Throughout this document, values are a machine-learned model's estimates of what the named functional would produce, not calculations or measurements. Some random noise has been added.

Within the ML-estimated HSE06 approximation, the pair stabilization energy (energy saved by combining two neutral defects into a neutral complex) for monolayer WS2 containing an extra Mn atom on the monolayer and a single Mn adatom as nearest neighbours takes the value 3.4 eV.
The ML-estimated r2SCAN prediction for the interface segregation energy (referenced to the dopant inside the semiconductor, negative if the best interface site attracts it) of an interface between ScGe (CrB type) and SiGe(001) containing N at an interstitial site (remark: an idealized interface) is -2.70 eV.
If ML-estimated r2SCAN is used for Cu(111) on Fe2P-type Pd2Si(10-11) with 12.9 Si atoms per square nanometre where the two meet (remark: not checked against measurements), the resulting work of separation after relaxation is about 1.7 J/m2.
Evaluating the binding energy for Sc occupying one Al site directly beside a vacancy on the O sublattice in Al2O3 (C2/m) (remark: all defects neutral) with ML-estimated HSE06 gives 0.28 eV.
Applied to the vacancy-centred N2Zn2V cluster in Si (Fd-3m) (remark: all defects neutral), ML-estimated HSE06 gives the total cluster binding energy as 7.7 eV.
We report the ML-estimated HSE06 total neutral-cluster binding energy for a vacancy decorated with four In on adjacent substitutional sites in germanium as about 4.00 eV.
Method: ML-estimated HSE06; property: neutral complex binding energy; structure: a pair of adjacent defects in GaSb (F-43m) comprising a single Mo interstitial and an extra Al atom between lattice sites; value: 1.14 eV.
The table lists the ML-estimated HSE06 binding energy (cost of moving the two defects far apart, all species neutral) for the Ag-on-Si substitution as a nearest neighbour of the Cu interstitial in Si (Fd-3m) as about 1.6 eV.
The ML-estimated HSE06 defect-pair binding energy (all species neutral, positive for attraction) for a pair of adjacent defects in Si comprising the Ca-on-Si substitution and Sc on the Si sublattice is 2.4 eV.
For the binding energy (neutral pair relative to its separate neutral parts, positive if bound) for the nearest-neighbour configuration of the C_i defect and Mn on the Zn sublattice in ZnSe, the ML-estimated HSE06 value is about 3.9 eV.
